melt-quenched amorphous Si₀.₆₂Y₀.₂₃Mg₀.₁₁Ti₀.₀₄O₁.₇₇₅; ML-DFT (r2SCAN) (remark: a learned potential made the glass); predicted bandgap energy with band tails included: 3.7 eV
amorphous Ti52Sc25Se23 oxide; ML-DFT (r2SCAN) (remark: a learned potential made the glass); predicted bandgap energy with band tails included: 2.8 eV
amorphous Ta42Al34La19S5 oxide; ML-DFT (r2SCAN) (remark: a learned potential made the glass); predicted bandgap energy with band tails included: 3.9 eV
melt-quenched amorphous Sc₀.₄₅La₀.₄Si₀.₁₅O₁.₅₇₅; ML-hybrid DFT (HSE06) (remark: a learned potential made the glass); predicted bandgap energy with band tails included: 5.2 eV
amorphous Ga18Si5Se77; ML-r²SCAN+D3 (remark: a learned potential made the glass); predicted E_gap (excl. tail states): 1.4 eV
melt-quenched amorphous Sr₀.₄₈Si₀.₄₃La₀.₀₉O₁.₄₇₅; ML-DFT (r2SCAN) (remark: a learned potential made the glass); predicted bandgap energy with band tails included: 4.2 eV
amorphous Si57Y25Sr18 oxynitride with 39% N; ML-DFT (r2SCAN) (remark: a learned potential made the glass); predicted bandgap energy with band tails included: 3.4 eV
melt-quenched amorphous La₀.₅₁Si₀.₃₈Al₀.₁₁O₁.₆₉; ML-hybrid DFT (HSE06) (remark: a learned potential made the glass); predicted bandgap energy with band tails included: 5.6 eV